1. ordered Li1.5Na0.5AgH3 (#164): ML-r²SCAN shifted to the HSE06 gap efficiency of an ideal solar cell 0.5 μm thick by direct absorption 3 %
2. BaNiO6Se2 (#4): ML-r²SCAN+U shifted to the HSE06 gap efficiency of an ideal solar cell 0.5 μm thick by direct absorption 0 %
3. Ba2Ca2Ge2O16Sn3Sr2 (#2): ML-r²SCAN shifted to the HSE06 gap efficiency of an ideal solar cell 0.5 μm thick by direct absorption 0 %
4. AgMg2InSe4 (I-42m): ML-r²SCAN+rVV10 shifted to the HSE06 gap efficiency of an ideal solar cell 0.5 μm thick by direct absorption 17 %
5. Na3PaGe2S6 (C2/m): ML-r²SCAN+rVV10 shifted to the HSE06 gap efficiency of an ideal solar cell 0.5 μm thick by direct absorption 9 %
6. C8H4PbO4 (#14): ML-r²SCAN+rVV10 shifted to the HSE06 gap efficiency of an ideal solar cell 0.5 μm thick by direct absorption 0 %
7. Ba4F6O (#19): ML-r²SCAN shifted to the HSE06 gap efficiency of an ideal solar cell 0.5 μm thick by direct absorption 0 %
8. Cl2H3O8Rb3S2 (#11): ML-r²SCAN shifted to the HSE06 gap efficiency of an ideal solar cell 0.5 μm thick by direct absorption 0 %
9. AgSTeY (#166): ML-r²SCAN+rVV10 shifted to the HSE06 gap efficiency of an ideal solar cell 0.5 μm thick by direct absorption 11 %
10. ordered RbSr0.5Ca0.5Sb (#115): ML-r²SCAN+rVV10 shifted to the HSE06 gap efficiency of an ideal solar cell 0.5 μm thick by direct absorption 15 %
11. Mo4O9P2 (#14): ML-r²SCAN shifted to the HSE06 gap efficiency of an ideal solar cell 0.5 μm thick by direct absorption 6 %
12. CaCu6ErFe4O16 (#8): ML-r²SCAN+U shifted to the HSE06 gap efficiency of an ideal solar cell 0.5 μm thick by direct absorption 25 %
13. Hf3Pd3Sb4 (#220): ML-r²SCAN shifted to the HSE06 gap efficiency of an ideal solar cell 0.5 μm thick by direct absorption 23 %
14. BeS6V2 (#12): ML-r²SCAN+U shifted to the HSE06 gap efficiency of an ideal solar cell 0.5 μm thick by direct absorption 21 %
15. F2H6N2Ni (#12): ML-r²SCAN+U+rVV10 shifted to the HSE06 gap efficiency of an ideal solar cell 0.5 μm thick by direct absorption 0 %
16. Cu2Al2O5 (P-1): ML-r²SCAN+rVV10 shifted to the HSE06 gap efficiency of an ideal solar cell 0.5 μm thick by direct absorption 1 %